ML-DD-RSH-CAM predicts that substitutional nitrogen on the sulfur site (N$_{\mathrm{S}}$) in rubidium disulfide (Rb$_2$S$_2$) (P$\bar{6}$2m, hexagonal) (remark: further charges may be stable) has a transition level above valence band (0/-1) of 3.5 eV. ML-DD-RSH-CAM predicts that substitutional oxygen on the phosphorus site (O$_{\mathrm{P}}$) in Sr$_2$GaSiP (P2$_1$/m, monoclinic) (remark: further charges may be stable) has a transition level above valence band (0/-1) of 0.5 eV. ML-HSE predicts that zinc on the selenium site (Zn$_{\mathrm{Se}}$) in ZnCdSe$_2$ (I$\bar{4}$2d, tetragonal) (remark: further charges may be stable) has a transition level above valence band (0/-1) of 2.1 eV. ML-r2SCAN+rVV10 with HSE06 band edges gives a barium-site vacancy (V$_{\mathrm{Ba}}$) in Ba$_2$CdSb$_2$ (Ibam, orthorhombic) (remark: further charges may be stable) a transition level above valence band (0/-1) of 0.0 eV. ML-HSE gives substitutional lithium on the mercury site (Li$_{\mathrm{Hg}}$) in HgCd$_2$Se$_3$ (Cc, monoclinic) (remark: further charges may be stable) a transition level above valence band (0/-1) of 0.0 eV. ML-r2SCAN with HSE06 band edges predicts that a Cl monovacancy in CsZn2(BO3)Cl2 (R32) (remark: further charges may be stable) has a transition level above valence band (0/-1) of 4.7 eV. ML-HSE gives substitutional oxygen on the fluorine site (O$_{\mathrm{F}}$) in ScRhF$_6$ (R$\bar{3}$, rhombohedral) (remark: further charges may be stable) a transition level above valence band (0/-1) of 2.7 eV. ML-r2SCAN+rVV10 with HSE06 band edges predicts that a silver-site vacancy (V$_{\mathrm{Ag}}$) in AgCd$_2$InSe$_4$ (I$\bar{4}$2m, tetragonal) (remark: further charges may be stable) has a transition level above valence band (0/-1) of 0.0 eV. ML-DD-RSH-CAM predicts that Ge on S's site in Cs2SrGe3Te4S12 (Cm) (remark: further charges may be stable) has a transition level above valence band (0/-1) of 1.7 eV. ML-HSE gives substitutional chlorine on the oxygen site (Cl$_{\mathrm{O}}$) in molybdenum trioxide (MoO$_3$) (P2$_1$/m, monoclinic) (remark: further charges may be stable) a transition level above valence band (0/-1) of 3.1 eV. ML-HSE gives C on N's site in BaSiN2 (Cmce) (remark: further charges may be stable) a transition level above valence band (0/-1) of 1.4 eV. ML-HSE predicts that Se on Ge's site in Ge2PtW2O10 (Cc) (remark: further charges may be stable) has a transition level above valence band (0/-1) of 1.4 eV. ML-HSE gives substitutional boron on the silicon site (B$_{\mathrm{Si}}$) in silicon carbide (SiC) (P6$_3$mc, hexagonal) (remark: further charges may be stable) a transition level above valence band (0/-1) of 0.3 eV. ML-r2SCAN with HSE06 band edges gives substitutional nickel on the calcium site (Ni$_{\mathrm{Ca}}$) in calcium titanate (CaTiO$_3$) (R$\bar{3}$, rhombohedral) (remark: further charges may be stable) a transition level above valence band (0/-1) of 4.4 eV. ML-DD-RSH-CAM predicts that a Sm-on-Pt substitution in rubidium hexachloroplatinate (Fm-3m) (remark: further charges may be stable; 4f levels left out) has a transition level above valence band (0/-1) of 1.7 eV. ML-DD-RSH-CAM predicts that selenium on the germanium site (Se$_{\mathrm{Ge}}$) in InGeSe$_3$ (R$\bar{3}$, rhombohedral) (remark: further charges may be stable) has a transition level above valence band (0/-1) of 1.5 eV. ML-HSE gives substitutional lead on the thallium site (Pb$_{\mathrm{Tl}}$) in AgTlS$_2$ (Pna2$_1$, orthorhombic) (remark: further charges may be stable) a transition level above valence band (0/-1) of 0.7 eV. ML-HSE gives S on F's site in Al2GeO4F2 (Pnma) (remark: further charges may be stable) a transition level above valence band (0/-1) of 3.9 eV. ML-r2SCAN with HSE06 band edges predicts that substitutional zirconium on the oxygen site (Zr$_{\mathrm{O}}$) in strontium hafnate (SrHfO$_3$) (Pnma, orthorhombic) (remark: further charges may be stable) has a transition level above valence band (0/-1) of 4.8 eV. ML-r2SCAN with HSE06 band edges predicts that nitrogen on the boron site (N$_{\mathrm{B}}$) in Na$_3$BN$_2$ (P2$_1$/c, monoclinic) (remark: further charges may be stable) has a transition level above valence band (0/-1) of 3.0 eV. ML-r2SCAN+rVV10 with HSE06 band edges gives substitutional magnesium on the scandium site (Mg$_{\mathrm{Sc}}$) in BaAgScSe$_3$ (P2$_1$/m, monoclinic) (remark: further charges may be stable) a transition level above valence band (0/-1) of 0.0 eV. ML-r2SCAN with HSE06 band edges gives interstitial antimony (Sb$_{\mathrm{i}}$) in Ba$_3$Sr$_4$Sb$_4$Pd (P6$_3$/mmc, hexagonal) (remark: further charges may be stable) a transition level above valence band (0/-1) of 0.5 eV. ML-r2SCAN with HSE06 band edges predicts that substitutional boron on the beryllium site (B$_{\mathrm{Be}}$) in Cs$_3$Be$_3$Sb$_2$PO$_9$F$_6$ (P2$_1$3, cubic) (remark: further charges may be stable) has a transition level above valence band (0/-1) of 4.6 eV. ML-HSE predicts that P on Se's site in SbAs3Se6 (P21/m) (remark: further charges may be stable) has a transition level above valence band (0/-1) of 0.0 eV.